{"compound": "CaMn4O8", "space_group": "R-3m", "method": "ML-r2SCAN", "E_form [eV/atom]": -2.22}
{"compound": "AsGe31MoSc15Si16", "space_group": "P4/nmm, #129", "method": "ML-r2SCAN", "E_form [eV/atom]": -0.38}
{"compound": "Co7Lu2", "space_group": "R-3m, #166", "method": "ML-r2SCAN", "E_form [eV/atom]": -0.15}
{"compound": "Al3Ge2HfRhY2", "space_group": "Amm2, #38", "method": "ML-r2SCAN", "E_form [eV/atom]": -0.87}
{"compound": "SnSr2Y", "space_group": "Cmcm, #63", "method": "ML-r2SCAN", "E_form [eV/atom]": -0.47}
{"compound": "AcAl5Ir2", "space_group": "Immm, #71", "method": "ML-r2SCAN+rVV10", "E_form [eV/atom]": -0.81}
{"compound": "Fe4GaTe", "space_group": "P-62m", "method": "ML-r2SCAN", "E_form [eV/atom]": 0.06}
{"compound": "AcLa3N4", "space_group": "I4/m", "method": "ML-r2SCAN", "E_form [eV/atom]": -1.45}